Estimates from a network trained on simulations for known or invented materials (not calculations)

Formula  Theory  Interfacial energy per unit area (γ_int) [J m-2]
ZrOs contact to AlGaAs2(001)  ML-r²SCAN  0.71